Compound, Theory, Specific interfacial energy [J m⁻²]
GaN(10-10)/PtSn interface, ML-r2SCAN, 1.69
GaN(000-1)/NbNi3 interface, ML-r2SCAN, 1.93
Ga2AsP(001)/V4As3 interface, ML-r2SCAN, 1.13
AlAs(001)/TiAl3 interface, ML-r2SCAN, 1.12
YGa on diamond(001), ML-r2SCAN, 3.39
diamond(110)/Zr3Ga2 interface, ML-r2SCAN, 3.31
InBi on 3C-SiC(001), ML-r2SCAN, 1.73
β-Ga2O3(100)/Hf5Si3 interface, ML-r2SCAN, -2.23
Hf3Rh5 on ZnS(001), ML-r2SCAN, 0.77
AlAs(110)/YIn3 interface, ML-r2SCAN, 0.45
MgIn on AlN(10-10), ML-r2SCAN, 1.56
GaN(0001)/Zr3In interface, ML-r2SCAN, -1.86
Co2Si on BAs(001), ML-r2SCAN, 1.56
ScPd3 on AlGaAs2(001), ML-r2SCAN, 0.45
GaN(10-10)/TaPt3 interface, ML-r2SCAN, 1.62
InAs(001)/YRh interface, ML-r2SCAN, -0.38